Fe4 Ga6 O15 Y1 (R-3)
functional: ML-HSE06 hybrid DFT
estimated band gap: 1.30 eV

EuNHF (P21)
functional: ML-HSE06+D3
estimated band gap: 1.91 eV

Ga2 Ge1 Mg1 N4 (I-42m)
functional: ML-GW (G0W0 from r2SCAN)
estimated band gap: 3.85 eV

As1 La1 O4 (P2_1/c)
functional: ML-HSE06 hybrid DFT
estimated band gap: 6.35 eV